Rough figures, taken from calculations and perturbed at random.

The approximate HSE06 + SOC result for the change in electron Schottky barrier height of Se for Si in plane 2 (site 2, with 2 Ge and 2 Si as neighbours) at a contact of amorphous Ti0.50(Si,Ge)0.50 on Si0.5Ge0.5, wide sample 7 is -0.1 eV.
For B for Si in plane 2 (site 2, with 1 Ti and 3 Si as neighbours) at a contact of amorphous Ti0.50Si0.50 on Si, sample 16, we find the approximate HSE06 + SOC change in electron Schottky barrier height to be about 0.1 eV.
For the B_Si defect at film site 11 of Si/a-Ti0.33Si0.67 interface sample 4 (coordination environment: 5 Ti, 3 Si), the approximate r²SCAN (VASP, relaxed) change in electron Schottky barrier height is -0.32 eV.
The change in electron Schottky barrier height that approximate r²SCAN (VASP, relaxed, spin orbit: False) assigns to Sn for Si in the film (site 3, with 6 Zr and 3 Si as neighbours) at a contact of amorphous Zr0.50Si0.50 on Si, sample 2 is -0.01 eV.
Question: For a-Ti0.50Si0.50/Si (contact sample 14, dopant: Sn_Si, plane 4, site 1, NN: 4 Si), what is the change in electron Schottky barrier height in approximate HSE06 (Ansatz, unrelaxed, k points: 2, spin orbit: False)? Answer: 0.06 eV.
In the approximate r²SCAN (VASP, unrelaxed) description of the selenium dopant on germanium site 17 (surrounded by 5 Ti, 1 Ge and 3 Si) in an amorphous Ti0.50(Si,Ge)0.50 contact layer on Si0.5Ge0.5 (wide sample 3), the change in electron Schottky barrier height is about -0.1 eV.
The approximate r²SCAN (VASP, unrelaxed, k points: 4) prediction for the change in electron Schottky barrier height of a-Ti0.50Si0.50/Si (contact sample 10, dopant: B_Si, plane 5, site 2, NN: 4 Si) is 1.3 eV.
Note that the approximate HSE06 (Ansatz, unrelaxed, k points: 2) change in electron Schottky barrier height for B substituting for Si in atomic layer 1 of the interface between amorphous Ti0.50Si0.50 and Si (site 3, coordinated by 4 Ti and 2 Si, sample 14) is 0.1 eV.
System: S for Si in plane 5 (site 1, with 1 Ge and 3 Si as neighbours) at a contact of amorphous Ti0.62(Si,Ge)0.38 on Si0.5Ge0.5, sample 3; functional: approximate r²SCAN (VASP, relaxed); change in electron Schottky barrier height: -1.0 eV.
Applied to a-Pt0.50Si0.50/Si (contact sample 1, dopant: Sb_Si, plane 4, site 1, NN: 4 Si), approximate HSE06 + SOC gives the change in electron Schottky barrier height as about -1.25 eV.
Using approximate HSE06 + SOC, we find that the change in electron Schottky barrier height for Se substituting for Si in atomic layer 2 of the interface between amorphous Ti0.50Si0.50 and Si (site 4, coordinated by 2 Ti and 3 Si, sample 23) is about -0.35 eV.
Within approximate r²SCAN (Ansatz, on VASP's structure), the change in electron Schottky barrier height for P for Si in plane 4 (site 1, with 4 Si as neighbours) at a contact of amorphous Ti0.33Si0.67 on Si, sample 3 comes to about -1.0 eV.
Based on approximate r²SCAN (VASP, unrelaxed, k points: 4, spin orbit: False), the change in electron Schottky barrier height for substitutional Sb on Ge site 4 in atomic layer 3, with 4 Si as nearest neighbours, at an amorphous Ni0.50(Si,Ge)0.50 contact to Si0.5Ge0.5 (sample 2) is estimated at about -0.56 eV.
The predicted change in electron Schottky barrier height for B for Si in plane 3 (site 1, with 4 Si as neighbours) at a contact of amorphous Ti0.50Si0.50 on Si, sample 11, using approximate HSE06 + SOC, is about 0.5 eV.
For the change in electron Schottky barrier height for Sn for Ge in plane 5 (site 8, with 1 Ge and 3 Si as neighbours) at a contact of amorphous Ti0.50(Si,Ge)0.50 on Si0.5Ge0.5, wide sample 2, the approximate r²SCAN (Ansatz, on VASP's structure) value is about -0.04 eV.
Modelling a-Ti0.33Si0.67/Si (contact sample 1, dopant: As_Si, plane 2, site 3, NN: 4 Si) with approximate r²SCAN (VASP, relaxed), one finds that the change in electron Schottky barrier height is about -0.28 eV.
The approximate r²SCAN (Ansatz, unrelaxed) result for the change in electron Schottky barrier height of Si-site S at the junction of amorphous Ti0.50(Si,Ge)0.50 with Si0.5Ge0.5 (sample no. 10, layer 2, site no. 1, local environment: 3 Ge, 1 Si) is about -0.3 eV.
